Estimates from a network trained on simulations for real and hypothetical materials:

lanthanum-germanium-selenium glass (22 at.% La, 4 at.% Ge and 74 at.% Se) | ML-r2SCAN+rVV10 (remark: a learned potential made the glass) | formation energy -0.87 eV/atom